These calculated values have been blurred a little, so none is exact

| formula | symmetry | case | method | remark | result |
|---|---|---|---|---|---|
| zinc-blende GaAs | F-43m, #216 | zinc atom occupying a gallium lattice site next to a carbon atom occupying an arsenic lattice site | approximate HSE06 hybrid DFT | - | pair binding energy ((C_As-Zn_Ga)^2- from C_As^- + Zn_Ga^-, > 0 is attractive) -0.71 eV |
| monoclinic HfO2 | P21/c, #14 | nitrogen atom occupying an oxygen lattice site next to a lanthanum atom occupying a hafnium lattice site | approximate HSE06 hybrid DFT | La_Hf–N_O(+5) may not be converged; N_O(+5) may not be converged | pair binding energy ((La_Hf-N_O)^5+ from La_Hf^0 + N_O^5+, > 0 is attractive) 1 eV |